ML estimates for real and hypothetical materials:

- Sr2LaNi3IrPd2 (space group P2/m): ML-r2SCAN meta-GGA permittivity at 633 nm (ε2) 19.3
- Hf₄ZrC₄ (space group P4/mmm): ML-r2SCAN meta-GGA permittivity at 633 nm (ε2) 14.5
- Fe₄CoRh₃ (space group Pm): ML-r2SCAN meta-GGA permittivity at 633 nm (ε2) 29.0
- Hf₅Si₃ (space group P4/mmm): ML-r2SCAN meta-GGA permittivity at 633 nm (ε2) 19.5
- LaSc₂Tc₂Sn₈Au₃ (space group P4̄2m): ML-r2SCAN meta-GGA permittivity at 633 nm (ε2) 25.2
- SiZrSe₂ (space group Imm2): ML-r2SCAN meta-GGA permittivity at 633 nm (ε2) 10.1
- Ba₃Zn₄Cu₂ (space group C2/m): ML-r2SCAN meta-GGA permittivity at 633 nm (ε2) 9.8
- NaSn₄Sb₂ (space group R3̄m): ML-r2SCAN meta-GGA permittivity at 633 nm (ε2) 29.8
- Al₃Si (space group Pm3̄m): ML-r2SCAN meta-GGA permittivity at 633 nm (ε2) 31.6
- Mg₅Pt₆Ga (space group Immm): ML-r2SCAN meta-GGA permittivity at 633 nm (ε2) 15.8
- La₃Zn₂Si₃ (space group Cmcm): ML-r2SCAN meta-GGA permittivity at 633 nm (ε2) 17.0
- CaCuSn (space group Pnma): ML-r2SCAN meta-GGA permittivity at 633 nm (ε2) 16.5